Formula, Symmetry, Theory, Largest thickness coupling k2 [%]
Sn2(AsO4)Cl, Ama2, ML-DFT (r2SCAN), 6.43
Rb6H6Se3Br8Cl4O6, Pm, ML-DFT (r2SCAN), 1.08
Ba3Cr2HfO9, C2, ML-r2SCAN+U and HSE06, 1.82
Sr3CaZn4Se4O4, P63mc, ML-DFT (r2SCAN), 0.87